Estimates for ideal, clean interfaces

- cubic ScSb(100)/L10 MnPt(110): estimated r²SCAN+rVV10 work of interfacial separation 2.33 J/m^2
- Fm-3m Pd(111) on Fm-3m Cs2SnCl6(110): estimated r²SCAN+rVV10 (remark: this method failed a lab check: work of separation) work of interfacial separation 0.45 J/m^2
- cubic LaSn3(110)/cubic SrTl(100): estimated r²SCAN+rVV10 work of interfacial separation 1.48 J/m^2
- tetragonal Mn2Au(110)/cubic LaMg(100): estimated r²SCAN+rVV10 work of interfacial separation 2.19 J/m^2